# Approximate values from a learned model for possibly hypothetical materials (not simulated directly)

Task: estimate the ML-HSE06 with spin–orbit coupling result for Al0.0625Ga0.9375As/In0.4375Ga0.5625P on CdTe(001) (remark: this method failed a lab check).
Answer: barrier height for electrons going from Al0.0625Ga0.9375As to In0.4375Ga0.5625P 0.28 eV

Q: What does ML-HSE06 with spin–orbit coupling give for the junction between In0.125Al0.375Ga0.5N and In0.25Al0.5625Ga0.1875N (substrate: AlN(0001)) (remark: this method failed a lab check)?
A: The barrier height for electrons going from In0.125Al0.375Ga0.5N to In0.25Al0.5625Ga0.1875N is -0.17 eV.

Task: estimate the ML-HSE06 with spin–orbit coupling result for Hg0.4375Cd0.5625S/In0.875Al0.125As0.125P0.875 on InAs(001) (remark: this method failed a lab check).
Answer: barrier height for electrons going from Hg0.4375Cd0.5625S to In0.875Al0.125As0.125P0.875 0.60 eV

Task: estimate the ML-HSE06 with spin–orbit coupling result for the junction between Ge0.125Si0.875 and Si (substrate: Ge(110)) (remark: this method failed a lab check).
Answer: barrier height for electrons going from Si0.875Ge0.125 to Si -0.06 eV

Q: What does ML-HSE06 with spin–orbit coupling give for the junction between In0.125Al0.5625Ga0.3125N and Ga0.5625Al0.4375N (substrate: GaN(0001)) (remark: this method failed a lab check)?
A: The barrier height for electrons going from In0.125Al0.5625Ga0.3125N to Al0.4375Ga0.5625N is 0.26 eV.

Q: What does ML-HSE06 with spin–orbit coupling give for the junction between Ga0.875In0.125As and Al0.25In0.75As (substrate: GaAs(110)) (remark: this method failed a lab check)?
A: The barrier height for electrons going from In0.125Ga0.875As to In0.75Al0.25As is -0.11 eV.

Q: What does ML-HSE06 with spin–orbit coupling give for the junction between In0.625Al0.25Ga0.125P and InP (substrate: AlAs0.625P0.375(110)) (remark: this method failed a lab check)?
A: The barrier height for electrons going from In0.625Al0.25Ga0.125P to InP is -0.36 eV.

Q: What does ML-HSE06 with spin–orbit coupling give for In0.0625Al0.125Ga0.8125N/Al0.875Ga0.125N on GaN(0001) (remark: this method failed a lab check)?
A: The barrier height for electrons going from In0.0625Al0.125Ga0.8125N to Al0.875Ga0.125N is 1.17 eV.

Task: estimate the ML-HSE06 with spin–orbit coupling result for the junction between Ga0.375Al0.625Sb and In0.375Al0.625As0.1875Sb0.8125 (substrate: InP0.8125Sb0.1875(110)) (remark: this method failed a lab check).
Answer: barrier height for electrons going from Al0.625Ga0.375Sb to In0.375Al0.625As0.1875Sb0.8125 -0.07 eV

Task: estimate the ML-HSE06 with spin–orbit coupling result for the junction between AlAs and Ga0.0625In0.9375P (substrate: GaP(001)) (remark: this method failed a lab check).
Answer: barrier height for electrons going from AlAs to In0.9375Ga0.0625P -0.03 eV

Task: estimate the ML-HSE06 with spin–orbit coupling result for the junction between GaAs and Al0.6875Ga0.3125As0.4375P0.5625 (substrate: GaAs(001)) (remark: this method failed a lab check).
Answer: barrier height for electrons going from GaAs to Al0.6875Ga0.3125As0.4375P0.5625 -0.01 eV

Q: What does ML-HSE06 with spin–orbit coupling give for the junction between Cd0.5Zn0.5Se and Ga0.4375Al0.5625Sb (substrate: GaSb(001)) (remark: this method failed a lab check)?
A: The barrier height for electrons going from Zn0.5Cd0.5Se to Al0.5625Ga0.4375Sb is 0.96 eV.

Task: estimate the ML-HSE06 with spin–orbit coupling result for the junction between In0.875Ga0.125As0.25P0.75 and Al0.9375Ga0.0625As0.375Sb0.625 (substrate: InP(001)) (remark: this method failed a lab check).
Answer: barrier height for electrons going from In0.875Ga0.125As0.25P0.75 to Al0.9375Ga0.0625As0.375Sb0.625 0.73 eV

Task: estimate the ML-HSE06 with spin–orbit coupling result for the junction between Al0.3125Ga0.6875As0.25P0.75 and Ga0.25Al0.75P (substrate: GaAs0.1875P0.8125(001)) (remark: this method failed a lab check).
Answer: barrier height for electrons going from Al0.3125Ga0.6875As0.25P0.75 to Al0.75Ga0.25P -0.31 eV

Task: estimate the ML-HSE06 with spin–orbit coupling result for InP/In0.1875Al0.8125Sb on InP(110) (remark: this method failed a lab check).
Answer: barrier height for electrons going from InP to In0.1875Al0.8125Sb 0.44 eV

Q: What does ML-HSE06 with spin–orbit coupling give for MgS0.375Se0.625/Cd0.25Mg0.75S on ZnSe(001) (remark: this method failed a lab check)?
A: The barrier height for electrons going from MgS0.375Se0.625 to Cd0.25Mg0.75S is -0.37 eV.

Task: estimate the ML-HSE06 with spin–orbit coupling result for AlAs0.5625P0.4375/In0.0625Ga0.9375As0.8125P0.1875 on In0.25Ga0.75P(001) (remark: this method failed a lab check).
Answer: barrier height for electrons going from AlAs0.5625P0.4375 to In0.0625Ga0.9375As0.8125P0.1875 0.28 eV

Task: estimate the ML-HSE06 with spin–orbit coupling result for the junction between AlN and InN (substrate: Al0.0625Ga0.9375N(0001)) (remark: this method failed a lab check).
Answer: barrier height for electrons going from AlN to InN -1.58 eV

Task: estimate the ML-HSE06 with spin–orbit coupling result for In0.25Ga0.75As0.6875Sb0.3125/In0.8125Al0.1875As on InAs(001) (remark: this method failed a lab check).
Answer: barrier height for electrons going from In0.25Ga0.75As0.6875Sb0.3125 to In0.8125Al0.1875As 0.00 eV

Task: estimate the ML-HSE06 with spin–orbit coupling result for the junction between Ge0.4375Si0.5625 and Sn (substrate: GaAs(110)) (remark: this method failed a lab check).
Answer: barrier height for electrons going from Si0.5625Ge0.4375 to Sn -0.05 eV

Task: estimate the ML-HSE06 with spin–orbit coupling result for the junction between Cd0.6875Zn0.3125Se and Ga0.25In0.75As (substrate: ZnTe(001)) (remark: this method failed a lab check).
Answer: barrier height for electrons going from Zn0.3125Cd0.6875Se to In0.75Ga0.25As -0.39 eV

Q: What does ML-HSE06 with spin–orbit coupling give for the junction between Ge and In0.0625Ga0.9375P0.6875Sb0.3125 (substrate: Ge(001)) (remark: this method failed a lab check)?
A: The barrier height for electrons going from Ge to In0.0625Ga0.9375P0.6875Sb0.3125 is 0.28 eV.

Task: estimate the ML-HSE06 with spin–orbit coupling result for the junction between In0.75Al0.1875Ga0.0625As and AlSb0.75As0.25 (substrate: InP(001)) (remark: this method failed a lab check).
Answer: barrier height for electrons going from In0.75Al0.1875Ga0.0625As to AlAs0.25Sb0.75 0.80 eV

Q: What does ML-HSE06 with spin–orbit coupling give for Al0.5625Ga0.4375P/In0.5Ga0.5P on GaAs(001) (remark: this method failed a lab check)?
A: The barrier height for electrons going from Al0.5625Ga0.4375P to In0.5Ga0.5P is 0.28 eV.

Task: estimate the ML-HSE06 with spin–orbit coupling result for the junction between Ga0.4375In0.5625P and AlAs (substrate: Ge(110)) (remark: this method failed a lab check).
Answer: barrier height for electrons going from In0.5625Ga0.4375P to AlAs -0.03 eV

Q: What does ML-HSE06 with spin–orbit coupling give for the junction between AlP0.4375As0.5625 and Cd0.375Zn0.625S (substrate: GaAs(110)) (remark: this method failed a lab check)?
A: The barrier height for electrons going from AlAs0.5625P0.4375 to Zn0.625Cd0.375S is -0.37 eV.

Q: What does ML-HSE06 with spin–orbit coupling give for Zn0.75Cd0.25Te/Al0.1875Ga0.8125As on GaSb(001) (remark: this method failed a lab check)?
A: The barrier height for electrons going from Zn0.75Cd0.25Te to Al0.1875Ga0.8125As is -0.97 eV.

Task: estimate the ML-HSE06 with spin–orbit coupling result for the junction between Ga0.8125In0.1875As and Ga0.9375In0.0625As (substrate: In0.25Ga0.75P(001)) (remark: this method failed a lab check).
Answer: barrier height for electrons going from In0.1875Ga0.8125As to In0.0625Ga0.9375As 0.12 eV

Q: What does ML-HSE06 with spin–orbit coupling give for the junction between Ga0.0625Al0.9375Sb and AlSb0.8125As0.1875 (substrate: GaSb(001)) (remark: this method failed a lab check)?
A: The barrier height for electrons going from Al0.9375Ga0.0625Sb to AlAs0.1875Sb0.8125 is -0.10 eV.

Q: What does ML-HSE06 with spin–orbit coupling give for GaAs0.375P0.625/Cd0.375Mg0.625S0.75Se0.25 on In0.8125Al0.1875P(001) (remark: this method failed a lab check)?
A: The barrier height for electrons going from GaAs0.375P0.625 to Cd0.375Mg0.625S0.75Se0.25 is 0.01 eV.

Q: What does ML-HSE06 with spin–orbit coupling give for the junction between In0.5Al0.375Ga0.125As and Ga0.3125In0.6875P (substrate: In0.375Al0.625As(001)) (remark: this method failed a lab check)?
A: The barrier height for electrons going from In0.5Al0.375Ga0.125As to In0.6875Ga0.3125P is 0.01 eV.

Q: What does ML-HSE06 with spin–orbit coupling give for the junction between In0.6875Ga0.3125As0.4375P0.5625 and Cd0.8125Hg0.1875Se (substrate: InP(001)) (remark: this method failed a lab check)?
A: The barrier height for electrons going from In0.6875Ga0.3125As0.4375P0.5625 to Hg0.1875Cd0.8125Se is -0.38 eV.